A fitted model's guesses for real and hypothetical materials (not simulated directly).

Compound & Space group & Case & Theory & Remark & Result \\
\hline
La2O3(0001) surface & #148 & from the bulk band edges & ML-DFT-HSE06 & - & ionization potential 5.7 eV \\
CrSi2 & P6222 & Cr vacancy, in the growth that favours it most & ML-r²SCAN with HSE06 band edges & further charges may be stable & formation energy with Fermi level in mid gap 2.0 eV \\